Every entry in this file is a machine-learned estimate of what the listed functional would return, not a calculated or measured result. Some random noise has been added.

For Co on Ti's site next to interstitial Nb in anatase TiO2 (I41/amd), the pair binding energy (> 0 is attractive) for neutral defects expected from ML-predicted HSE06 is about 4.2 eV.
Question: For an interstitial Zn atom where GdSi (FeB type) meets SiGe(110) (remark: an idealized interface), what is the dopant segregation energy (best interface site relative to the semiconductor interior, negative if the interface is preferred) in ML-predicted r2SCAN? Answer: -3.17 eV.
The entry for substitutional C on the Si site at the interface of RhSi (FeSi type) on Si(001) (remark: an idealized interface) records the ML-predicted r2SCAN interface segregation energy as -1.0 eV.
Checked the ML-predicted r2SCAN interface segregation energy (lowest-energy interface site minus semiconductor bulk site) for an interstitial Na atom at the boundary between Si(111) and a film of Ti₅Sn₃ (relaxed from COD 1541129) (remark: an idealized interface) and got about -0.8 eV.
Here the complex binding energy for neutral pair from neutral constituents (positive = bound) for the Zn–vacancy complex (Znᵢ–V_Ge) in Ge is given by ML-predicted HSE06 as 3.9 eV.
Method: ML-predicted r2SCAN; property: relaxed separation work (lower of the values for leaving the impurity on the film or on the substrate); structure: CoAl(110) bonded to MgO(001) (rock salt structure) with 5.7e14 B atoms per square centimetre in between (remark: not checked against measurements); value: 1.31 J/m2.
Method: ML-predicted HSE06; property: E_bind for neutral defects (positive if bound); structure: O on N's site next to S on N's site in h-BN (P63/mmc); value: 1.8 eV.
For an interface holding Ti at a coverage of 0.89 ML between Nb(110) and B-terminated Ta₂B(001) (CuAl2 structure) (remark: not checked against measurements), we find the ML-predicted r2SCAN relaxed adhesion energy (work per area to split the interface, minimized over which surface keeps the impurity) to be 3.98 J/m2.
ML-predicted r2SCAN predicts the relaxed work of adhesion for the Cu(111)/Ga₂O₃(100) (β-gallia structure) junction incorporating a sheet density of 7.6e14 Si atoms per cm² (remark: not checked against measurements) to be 0.4 J/m2.
Our ML-predicted HSE06 estimate of the Eb (> 0 is attractive) for neutral pair from neutral constituents for interstitial Cl next to interstitial Sc in rutile GeO2 (P42/mnm) is 2.9 eV.
